Tm₃SrMg₂ in P4/mmm | ML-r²SCAN | C11 54 GPa
Ag2Au5Al in Pbam | ML-r²SCAN | Debye characteristic temperature 169 K